Estimates, from a fitted model

Columns: ML-estimated bulk modulus [GPa]; ML-estimated melting point [K]; ML-estimated highest phonon frequency [cm^-1]; ML-estimated mean atomic volume [Å³]
In₂CuS₄ = 69 1200 350 21.0
CaFe₂As₀.₃₇P₁.₆₃ = 76 1600 390 15.18
CoMn = 168 1800 250 11.82
Nb₃Co₀.₀₄₃₁Te₄Rh₀.₄₉₅₉ = 67 1600 280 23.8
P2S3 = 13.7 580 560 23.1
CdFeO₂ = 140 1600 470 11.90
LuCuSb₂ = 77 1300 180 21.9
HfAsPt = 173 1900 240 16.91